# Estimates from a network trained on simulations for materials that may not exist

Ba5Mg3InCo3Ge13 (Amm2)
functional: ML-r²SCAN
minimum plasma frequency: 1.08 eV

Zn3InCu13Si4 (I4mm)
functional: ML-r²SCAN
minimum plasma frequency: 4.28 eV

As1 F4 Se5 (C2/m)
functional: ML-r²SCAN
minimum plasma frequency: 0.25 eV

Al1 Au4 Ba2 Ga3 (P-4m2)
functional: ML-r²SCAN
minimum plasma frequency: 3.17 eV

Fe1 Ni1 Ti6 (C2/m)
functional: ML-r²SCAN
minimum plasma frequency: 2.09 eV

Ba1 Ga1 Sn2 (P4/mmm)
functional: ML-r²SCAN
minimum plasma frequency: 4.46 eV

Nb2 Tl4 Y1 (I4/mmm)
functional: ML-r²SCAN
minimum plasma frequency: 2.92 eV

Al1 Pd1 Ru1 (Imma)
functional: ML-r²SCAN
minimum plasma frequency: 3.73 eV

Au2 Sc1 Sr1 (P4/mmm)
functional: ML-r²SCAN
minimum plasma frequency: 4.23 eV

Ca6 Ru2 Sc2 Y1 (Pbam)
functional: ML-r²SCAN
minimum plasma frequency: 1.70 eV

Ag3 Ho1 Mg5 Rh6 Sc7 (P4/mmm)
functional: ML-r²SCAN
minimum plasma frequency: 3.23 eV

Ti3Se (I-4)
functional: ML-r²SCAN
minimum plasma frequency: 1.25 eV

Hf3Zr10VNi7 (R3m)
functional: ML-r²SCAN
minimum plasma frequency: 1.59 eV

Mn1 Sn2 Y1 (Pbam)
functional: ML-r²SCAN
minimum plasma frequency: 1.72 eV

Al1 In2 Rh1 Sc3 Sn2 (Amm2)
functional: ML-r²SCAN
minimum plasma frequency: 2.47 eV

Au2 Ga8 Rh1 (C2/m)
functional: ML-r²SCAN
minimum plasma frequency: 4.38 eV

Ba1 Bi1 Pb1 Te4 (C2/m)
functional: ML-r2SCAN+rVV10
minimum plasma frequency: 1.17 eV

Al1 Ni6 Ta1 (P63/mmc)
functional: ML-r²SCAN
minimum plasma frequency: 1.83 eV

Cr4 Na1 O8 (C2/m)
functional: ML-r2SCAN+U
minimum plasma frequency: 0.24 eV

Co1 Fe3 P4 (Pmm2)
functional: ML-r²SCAN
minimum plasma frequency: 1.70 eV

As1 Hf1 Pd5 Re5 Si3 (Cm)
functional: ML-r²SCAN
minimum plasma frequency: 1.57 eV

Ca1 Cu1 Ga3 Sc8 Zr1 (Cmcm)
functional: ML-r²SCAN
minimum plasma frequency: 1.18 eV

B2 La1 Ni2 (P4/mbm)
functional: ML-r²SCAN
minimum plasma frequency: 3.06 eV

Lu5Ti2Ge6Rh4 (I4/mmm)
functional: ML-r²SCAN
minimum plasma frequency: 1.55 eV

Sr9S2 (I41/amd)
functional: ML-r²SCAN
minimum plasma frequency: 1.04 eV

Mn6 Y1 Zn5 (Immm)
functional: ML-r²SCAN
minimum plasma frequency: 1.92 eV

N8 Nb1 Ti15 (C2/c)
functional: ML-r²SCAN
minimum plasma frequency: 2.07 eV

La2 Mg2 Zn1 (C2/c)
functional: ML-r²SCAN
minimum plasma frequency: 2.03 eV

Al8 Ca3 Ni3 (C2/m)
functional: ML-r²SCAN
minimum plasma frequency: 2.53 eV

Mo1 Si1 Ta1 (P4/nmm)
functional: ML-r²SCAN
minimum plasma frequency: 3.80 eV

Al2 Mg2 Rh5 (P4/mmm)
functional: ML-r²SCAN
minimum plasma frequency: 4.37 eV

Ba2Sr5CuPd2Pt (P4/mmm)
functional: ML-r²SCAN
minimum plasma frequency: 2.30 eV